Rough figures, taken from calculations and perturbed at random

m-HfO2, titanium–scandium complex (Ti_{Hf}–Sc_{Hf})
functional: approximate HSE06 hybrid DFT
binding energy (positive if they attract) (Sc_Hf(-1) + Ti_Hf(-2) → Sc_Hf–Ti_Hf(-3)): -0.57 eV

4H-SiC (P63mc), As on Si's site next to vanadium (V, which isn't a vacancy) on Si's site
functional: approximate HSE06 hybrid DFT
binding energy (positive if they attract) (As_Si(+1) + vanadium_Si(0) → As_Si–vanadium_Si(+1)): 0.16 eV

wurtzite GaN (P6_3mc), germanium–germanium complex (Ge_{Ga}–Ge_{Ga})
functional: approximate HSE06 hybrid DFT
binding energy (positive if they attract) (Ge_Ga(+1) + Ge_Ga(+1) → Ge_Ga–Ge_Ga(+2)): -0.7 eV

sapphire (Al2O3), yttrium–silicon complex (Y_{Al}–Si_{Al})
functional: approximate HSE06 hybrid DFT
binding energy (positive if they attract) (Si_Al(-1) + Y_Al(0) → Si_Al–Y_Al(-1)): 0.91 eV

Ge-I, vacancy–phosphorus complex (V_{Ge}–P_{Ge})
functional: approximate HSE06 hybrid DFT
binding energy (positive if they attract) (between neutral defects): 1.73 eV

ordered Hf0.5Zr0.5O2 (Pc), tungsten–strontium complex (W_{Hf}–Sr_{Hf}), ordered alloy structure
functional: approximate HSE06 hybrid DFT
binding energy (positive if they attract) (Sr_Hf(-2) + W_Hf(-1) → Sr_Hf–W_Hf(-3)): -0.19 eV

rhombohedral LaAlO3, vacancy–strontium complex (V_{La}–Sr_{La})
functional: approximate HSE06 hybrid DFT
remark: Sr_La–v_La(+1) has rearranged away from the named sites; the host may rearrange around Sr_La–v_La(+1); a lower state of Sr_La–v_La(+1) may be missing
binding energy (positive if they attract) (Sr_La(0) + v_La(+1) → Sr_La–v_La(+1)): 0.96 eV

zinc-blende CdTe, indium–arsenic complex (In_{Cd}–As_{Te})
functional: approximate HSE06 hybrid DFT
binding energy (positive if they attract) (As_Te(-1) + In_Cd(+1) → As_Te–In_Cd(0)): 0.53 eV

bixbyite In2O3, titanium–nitrogen complex (Ti_{In}–N_{O})
functional: approximate HSE06 hybrid DFT
binding energy (positive if they attract) (N_O(-1) + Ti_In(+1) → N_O–Ti_In(0)): 0.27 eV

β-Ga2O3, zirconium–lithium complex (Zr_{Ga}–Li_{Ga})
functional: approximate HSE06 hybrid DFT
binding energy (positive if they attract) (Li_Ga(+1) + Zr_Ga(+1) → Li_Ga–Zr_Ga(+2)): 0.12 eV

InGaZnO4 (P2/m), vacancy–magnesium complex (V_{O}–Mg_{Zn}), ordered alloy structure
functional: approximate HSE06 hybrid DFT
binding energy (positive if they attract) (Mg_Zn(0) + v_O(0) → Mg_Zn–v_O(0)): -0.23 eV

diamond cubic Si (Fd-3m), Ag on Si's site next to interstitial H
functional: approximate HSE06 hybrid DFT
binding energy (positive if they attract) (Fermi level at the conduction band's bottom): 1.45 eV